# ML estimates for materials that may not exist (not first-principles results)

Calculations on In$_5$Al$_7$SbAs$_3$P$_8$ (P2$_1$) with ML-HSE06 with spin-orbit coupling where it matters, averaged at 300 K, over all directions yield a direction-averaged hole mass from HSE06 of 0.55 m0.